Rough figures, taken from calculations and perturbed at random.

For a system consisting of the La_Hf-Al_Zr complex in HfZrO4 (No. 7, an ordered alloy), the approximate HSE06 metastable charge-state transition level (-/2-) under the CBM is 4.64 eV.
At the approximate HSE06 level, the charge-state transition level (2-/3-) under the CBM for the V_Al-N_O complex in theta-Al2O3 (remark: N_O–v_Al(-3) may not be converged; N_O–v_Al can rearrange into a lower defect) is about 2.9 eV.
At the approximate r2SCAN (Ansatz, relaxing) level, the grain boundary segregation energy per defect for a Σ13(134) grain boundary in Mo with O in hole 1 is about -2.4 eV.
In approximate r2SCAN with HSE06 band edges, the n-type Schottky barrier associated with the ScSn2–GaP(110) interface (remark: this method failed its lab check) is about 1.74 eV.
For a Σ3(112) grain boundary in Ir with B in hole 1 and S for its roomy atom and Si for its tight atom, the approximate r2SCAN (VASP, on a learned potential's structure, mesh ang: 32) grain boundary segregation energy per defect is -0.8 eV.
For an YSF(10-10) (P6_3/mmc)/ZnSe(110) (F-43m) heterostructure, the electron barrier from the substrate into the film at the approximate r2SCAN+rVV10 with HSE06 band edges level of theory is 0.51 eV.
Our approximate r2SCAN+rVV10 with HSE06 band edges estimate of the electron barrier from the bottom layer into the top layer for HfSeS on MoSe2 is about -1.0 eV.
Within the approximate HSE06 approximation, the migration energy along [0 0 1] for diffusion of interstitial iron in rutile TiO2 (No. 136, 3+ charge state, unpaired electrons: 3) (remark: The test that the top is a first-order saddle didn't settle; If the spin changes on the way, to 5 unpaired electrons, the barrier in r2SCAN could be as low as 0.20 eV; In HSE06 the form with 5 unpaired electrons is 0.30 eV lower, and its own barrier is 0.24 eV) takes the value 0.6 eV.
